This document contains no calculations or measurements, only machine-learned estimates of what each named method would give. Some random noise has been added.

Q: What is the ML-predicted r2SCAN segregation energy (negative when the best interface site is more stable than a site inside the semiconductor) for the TiCu2Al/Si(110) interface with substitutional S on the Si site (remark: an idealized interface)? A: -3.66 eV.
In ML-predicted r2SCAN, the solute segregation energy (energy with the dopant at its preferred interface site less that with it in the semiconductor) associated with the Bi-on-Si substitution in the interfacial region of YZn3/Si(110) (remark: an idealized interface) is -1.0 eV.
As for the N_i defect sitting between the LaGe (relaxed from COD 7222537) film and the Si(001) surface (remark: an idealized interface), the segregation energy (dopant energy at the best interface site minus that inside the semiconductor) with ML-predicted r2SCAN comes out at -2.4 eV.
Note that the ML-predicted r2SCAN+rVV10 relaxed interfacial work of separation for Rh(111) deposited over a sheet density of 4.2e14 Cl atoms per cm² on Pt-ended PtCoO2(0001) (delafossite structure) (remark: this method has passed no lab check, and failed one on pairs that react) is 2.1 J/m2.
ML-predicted r2SCAN | the S_i defect located at the Si(110)/HfW2 boundary (remark: an idealized interface) | segregation energy per atom (most stable interface position minus a position inside the semiconductor) | -3.17 eV
For one Zr atom in place of a host Ge atom paired with interstitial Li at nearest-neighbour distance in SiGe, ML-predicted HSE06 gives the neutral-state binding energy as 1.07 eV.
This section concerns the Ca(111)/C-ended WC(0001) (tungsten carbide structure) boundary decorated with Cl at a dose of 8.4e14 cm^-2 (remark: not checked against measurements), whose relaxed work of adhesion in ML-predicted r2SCAN is 4.3 J/m².
The ML-predicted HSE06 defect-pair binding energy (all species neutral, positive for attraction) for the nearest-neighbour configuration of an interstitial Li atom and substitutional Ni on the Ga site in zinc-blende GaAs is 0.88 eV.
For the relaxed separation energy per unit area of Co(0001) on delafossite-type PdCoO2(01-12) with a sheet density of 1.3e15 H atoms per cm² where the two meet (remark: this method has passed no lab check, and failed one on pairs that react), ML-predicted r2SCAN+rVV10 yields 1.22 J/m².
Next is the nearest-neighbour pair of the O_i defect and a substitutional Y atom in Si (Fd-3m), where ML-predicted HSE06 puts the neutral binding energy (referenced to the two isolated neutral defects, positive if pairing is favoured) at 0.95 eV.
Entry for a vacancy with two Be and one Bi on neighbouring lattice sites in germanium: ML-predicted HSE06 vacancy-dopant cluster binding energy (amount by which the neutral cluster lies below all its isolated neutral parts) = about 3.14 eV.
The ML-predicted r2SCAN+rVV10 relaxed film-substrate work of separation for the interface between Na(110) and B-ended MoB2(0001) (rhombohedral MoB2 structure) containing 4.2e14 atoms/cm² of Si (remark: this method has passed no lab check, and failed one on pairs that react) is about 1.8 J/m².
